Estimated by a model fitted to DFT

3C-SiC, W on interstitial sites [+2] / ML-estimated HSE06 / hopping barrier for long-range diffusion 2.27 eV
monoclinic ZrO2 in P21/c, extra O atom between lattice sites and the Se-on-O substitution on neighbouring sites / ML-estimated HSE06 / association energy for Se_O(0) + O_i(0) → Se_O–O_i(0) 1.05 eV